Surrogate-model predictions

Calculations on the Re–vacancy pair moving on the Al sublattice in Al$_2$O$_3$ (space group R$\bar{3}$c) (corundum, q = -4) with ML-predicted r2SCAN yield a migration barrier of 2.67 eV.